Neural-network predictions for materials that may not exist (not simulated directly)

Task: estimate the ML-r2SCAN result for Ti₄V₂Zn₂W in Pmm2, #25.
Answer: interband ε2 (5 eV) 8.49

Q: What does ML-r²SCAN+rVV10 with HSE06 band edges give for Pmc21 ScAlN2(100) [wurtzite (11-20)] on I4/mmm BaO2(110)?
A: The conduction offset (film less substrate) is 2.05 eV.

Q: What does ML-r2SCAN give for Au₂P₂Al in P6₃/mmc, #194?
A: The interband ε2 (0.5 eV) is 17.1.

Q: What does ML-r2SCAN give for ScZrGaAl in P2/m, #10?
A: The reflectance (633 nm) is 50.3 %.

Task: estimate the ML-r²SCAN+U result for Y2LaFeO6 in Fm-3m.
Answer: Debye temperature 495 K

Q: What does ML-r2SCAN give for AgCd₂BO₄ in I-42m, #121?
A: The electron polaron binding is 60 meV.

Task: estimate the ML-r²SCAN+U shifted to the HSE06 gap result for CsFeGaP₃O₁₁ in Pnma, #62.
Answer: predicted onset above band gap 0.075 eV

Q: What does ML-r2SCAN give for Fe₃B in Cmcm, #63?
A: The highest plasma frequency is 5.19 eV.

Task: estimate the ML-r2SCAN result for PbPuF₆ in R-3m, #166.
Answer: formation energy with spin-orbit coupling -3.31 eV/atom

Task: estimate the ML-r²SCAN0 result for neutral V_O in PdPo₇O₁₆ in C2, #5.
Answer: change of the net moment by a vacancy -0.002 μB

Q: What does ML-r2SCAN give for MoSb₂O₆ in C2/m, #12?
A: The vibrational free energy (298 K) is 34 meV/atom.

Task: estimate the ML-r²SCAN+U and HSE06 result for Rb₂TiBr₅ in Pmmm, #47.
Answer: total infrared intensity 862 km/mol

Task: estimate the ML-r²SCAN+U result for InMoO4 in Cmcm.
Answer: mean field temperature 32 K

Q: What does ML-r²SCAN with spin–orbit coupling give for CsSbO3 in Pn-3?
A: The r2SCAN gap with the coupling is 2.63 eV.

Task: estimate the ML-r²SCAN+rVV10 result for a-Hf₁₉Zr₈.₇Te₅.₇O₆₆.₇ (remark: a learned potential made the glass).
Answer: mean coordination of the cations 6.03

Q: What does ML-r2SCAN give for Y₃Rh₂Cu₃ in Cmcm, #63?
A: The reflectance (450 nm) is 54.1 %.

Q: What does ML-r2SCAN give for Sm2CAu2 in P4/mbm?
A: The interband ε2 (0.75 eV) is 36.5.

Q: What does ML-r²SCAN+U give for Mo₂Mn₃V₃O₁₆ in Cm, #8?
A: The mean sound speed is 3.37 km/s.

Task: estimate the ML-r²SCAN+U result for NiPtSbO₆ in P4₂nm, #102.
Answer: states at Fermi level with spin-orbit coupling 0.221 per eV per atom

Q: What does ML-r²SCAN shifted to the HSE06 gap give for Sm₃NiCrS₇ in P6₃, #173?
A: The onset of direct absorption at 10 per μm is 2.35 eV.

Q: What does ML-r²SCAN+U give for Rb₃VOF₅ in I4mm, #107?
A: The distance to the next valence band of its spin is 2.225 eV.

Task: estimate the ML-r2SCAN result for Fe₃Ni₂ in P4/mbm, #127.
Answer: highest plasma frequency 6.38 eV

Q: What does ML-r2SCAN give for Ag8CdAl2 in C2/m?
A: The unscreened plasma energy of free electrons is 7.30 eV.

Q: What does ML-r2SCAN give for Cs₆SrBr₈ in Fm-3m, #225?
A: The r2SCAN gap without the coupling is 4.98 eV.

Task: estimate the ML-r2SCAN result for Ti₄AuIr₂Te in P-6m2, #187.
Answer: hydrostatic bulk modulus 159 GPa

Q: What does ML-r²SCAN+U give for Na₂VO₂F in C2/m, #12?
A: The mean field temperature is 123 K.

Q: What does ML-r2SCAN give for Eu₃Ru₄Fe₁₂ in P6₃/mmc, #194?
A: The elastic constant (C44) is 52.0 GPa.

Q: What does ML-HSE06 give for N_O in Rh₂O₃ in Pbcn, #60 (remark: further charges may be stable)?
A: The transition level below conduction band (0/-1) is 1.39 eV.

Task: estimate the ML-r2SCAN result for SrPu₄Ge₇Ru₇Au₃ in Cm, #8.
Answer: absorption of a small sphere in water (400 to 700 nm) 13.7 μm²/μm³

Task: estimate the ML-r2SCAN result for La₂Mg₂Cu₂Pb₂S₅O₅ in Cmc2₁, #36.
Answer: largest spin moment within a sphere 0.35 μB

Task: estimate the ML-r²SCAN+rVV10 result for C₈H₁₄O₁₂Pb₂ in P2₁/c, #14.
Answer: predicted gap slope with log volume 1.50 eV

Q: What does ML-r²SCAN+U give for Cu₅Cr₂O₂(AsO₄)₄ in C2, #5?
A: The distance to the next conduction band of its spin is 0.04 eV.